Estimates from a network trained on simulations for real and hypothetical materials (not first-principles results).

Calculations on amorphous Si43In32P25 oxide with ML-r2SCAN+rVV10 (remark: a learned potential made the glass) yield an E-modulus of 65 GPa. Calculations on amorphous Sn57In12Se31 with ML-r2SCAN+rVV10 (remark: a learned potential made the glass) yield an E-modulus of 37.2 GPa. With ML-r2SCAN+rVV10, we obtain for melt-quenched amorphous W–Zn–Lu–O (18.4 at.% W, 6.3 at.% Zn, 5.4 at.% Lu and 69.8 at.% O) (remark: a learned potential made the glass) an E-modulus of 48.1 GPa. With ML-r2SCAN+rVV10, we obtain for melt-quenched amorphous TeSe (atomic ratio Te:Se = 33:67) (remark: a learned potential made the glass) an E-modulus of 14.9 GPa. With ML-r2SCAN+rVV10, we obtain for amorphous Sn65Zn26S9 oxide (remark: a learned potential made the glass) an E-modulus of 112 GPa. With ML-r2SCAN+rVV10, we obtain for amorphous Si70Al20Na10 oxide (remark: a learned potential made the glass) an E-modulus of 68 GPa. Calculations on a-CoTiHfCr (atomic ratio Co:Ti:Hf:Cr = 52:19:15:14) with ML-r2SCAN meta-GGA (remark: a learned potential made the glass; the modulus is about 15% above a fully relaxed glass's) yield an E-modulus of 124 GPa. With ML-r2SCAN+rVV10, we obtain for amorphous Zr49Hf36Zn15 oxide (remark: a learned potential made the glass) an E-modulus of 137 GPa.